Surrogate-model predictions

| Crystal | Symmetry | System | Method | Remark | Result |
|---|---|---|---|---|---|
| monoclinic ordered Hf0.5Zr0.5O2 | Pc | La_Zr–Cd_Zr pair, alloy in an ordered configuration | ML-estimated HSE06 | shallow levels aren't counted | (1+/0) charge transition level above the VBM 0.62 eV |
| gallium antimonide | - | N_i–As_Sb pair | ML-HSE06 | - | binding energy (positive = bound) for EF at midgap 0.35 eV |
| orthorhombic hafnia | Pca21 | In_Hf–As_O pair | ML-predicted HSE06 | shallow levels aren't counted | (0/2−) charge transition level above the VBM 2.73 eV |
| cubic scandia | - | V_O–Be_Sc pair | ML-HSE06 | - | binding energy (positive = bound) for EF at midgap 1.66 eV |